# Properties predicted by machine learning for real and hypothetical materials (not first-principles results)

amorphous Ta0.44Si0.41Mg0.15O1.19N0.586 was studied in ML-hybrid DFT (HSE06) (remark: a learned potential made the glass), where its predicted electronic gap counting tail states equals 3.41 eV.
Within ML-r²SCAN+U, triclinic Ti2NbO5 in P-1 is found to have an E_f of -3.04 eV/atom.